Surrogate-model predictions

When the LaCu₂(101̄0) [P6/mmm]/bismuth oxyselenide (103) [I4/mmm] interface is calculated with surrogate r2SCAN+rVV10 (remark: this method failed a lab check: work of separation), the ideal work of separation is 2.12 J/m^2.
When yttrium(0001) on top of baddeleyite-type zirconia(111) is calculated with surrogate r2SCAN+rVV10 (remark: this method failed a lab check: a work of adhesion's change between two substrates), the ideal work of separation is 1.93 J/m^2.
We ran surrogate r2SCAN+rVV10 on P2/c YTaO4(11-1) on Cmc21 Ag2GeS3(100) and found that its ideal work of separation is 0.35 J/m^2.
We ran surrogate r2SCAN+rVV10 on the CoPt(100) [P4/mmm]/rubidium germanium iodide (110) [Pm3̄m] interface (remark: this method failed a lab check: work of separation) and found that its ideal work of separation is 1.57 J/m^2.
We ran surrogate r2SCAN+rVV10 on P6222 NbGe2(0001) on P63/mmc Os(10-10) and found that its ideal work of separation is 4.92 J/m^2.
We ran surrogate r2SCAN+rVV10 on the discandium carbide (011̄1) [P3̄m1]/SrMg₂N₂(0001) [P3̄m1] interface (remark: this method failed a lab check: work of separation) and found that its ideal work of separation is 1.75 J/m^2.
We ran surrogate r2SCAN+rVV10 on the silver subfluoride (011̄1) [P3̄m1]/cadmium chloride (0001) [R3̄m] interface (remark: this method failed a lab check: work of separation) and found that its ideal work of separation is 0.41 J/m^2.
We ran surrogate r2SCAN+rVV10 on the zinc fluoride (100) [P4₂/mnm]/InPS₄(100) [I4̄] interface and found that its ideal work of separation is 0.53 J/m^2.
We ran surrogate r2SCAN+rVV10 on Zn(0001) on RhSi(001) (FeSi structure) (remark: this method has passed no lab check, and failed one on pairs that react) and found that its ideal work of separation is 1.82 J/m^2.
We ran surrogate r2SCAN+rVV10 on P63/mmc Be(10-10) on I41/amd ScVO4(101) (remark: this method failed a lab check: work of separation) and found that its ideal work of separation is 1.39 J/m^2.
We ran surrogate r2SCAN+rVV10 on Fm-3m ThGe(100) on Pm-3m YbHg(111) and found that its ideal work of separation is 1.77 J/m^2.
When the InGaN₂(010) [Pmc2₁] [wurtzite (10-10)]/Ba₄Sb₂O(001) [I4/mmm] interface is calculated with surrogate r2SCAN+rVV10, the ideal work of separation is 1.68 J/m^2.
We ran surrogate r2SCAN+rVV10 on the pentatungsten trisilicide (100) [I4/mcm]/protactinium nitride (100) [Fm3̄m] interface and found that its ideal work of separation is 2.93 J/m^2.
We ran surrogate r2SCAN+rVV10 on the Ta₄AlC₃(0001) [P6₃/mmc]/V₂MoO₈(010) [Cmm2] interface (remark: this method failed a lab check: work of separation) and found that its ideal work of separation is 3.89 J/m^2.
When the OsAl₂(101) [I4/mmm]/hafnium germanate (112) [I4₁/a] interface is calculated with surrogate r2SCAN+rVV10, the ideal work of separation is 2.35 J/m^2.
We ran surrogate r2SCAN+rVV10 on the Cu₃Au(110) [Pm3̄m]/molybdenum(100) [Im3̄m] interface and found that its ideal work of separation is 4.01 J/m^2.
We ran surrogate r2SCAN+rVV10 on R-3c Ni3C(11-23) on C2/m Hf2Te(001) and found that its ideal work of separation is 2.38 J/m^2.
When the iron diarsenide (010) [Pnnm]/zinc aluminum selenide (100) [I4̄] interface is calculated with surrogate r2SCAN+rVV10, the ideal work of separation is 0.36 J/m^2.
We ran surrogate r2SCAN+rVV10 on the aluminum antimonide (110) [F4̄3m]/Sr₃BiN(100) [Pm3̄m] interface and found that its ideal work of separation is 1.2 J/m^2.
We ran surrogate r2SCAN+rVV10 on the silver gallium sulfide (101) [I4̄2d]/germanium telluride (100) [Fm3̄m] interface and found that its ideal work of separation is 0.51 J/m^2.
When the tantalum(110) [Im3̄m]/cesium tellurium chloride (111) [Fm3̄m] interface is calculated with surrogate r2SCAN+rVV10 (remark: this method failed a lab check: work of separation), the ideal work of separation is 2.05 J/m^2.
We ran surrogate r2SCAN+rVV10 on CuAu(101) on NaCl(110) (rock salt structure) (remark: this method failed a lab check: a work of adhesion's change between two substrates) and found that its ideal work of separation is 0.48 J/m^2.
We ran surrogate r2SCAN+rVV10 on the magnesium bismuthate (101) [P4₂/mnm]/disilicon dinitride oxide (110) [Cmc2₁] interface and found that its ideal work of separation is 3.43 J/m^2.
When the indium(001) [I4/mmm]/bismuth sulfide (100) [Pnma] interface is calculated with surrogate r2SCAN+rVV10 (remark: this method failed a lab check: work of separation), the ideal work of separation is 0.47 J/m^2.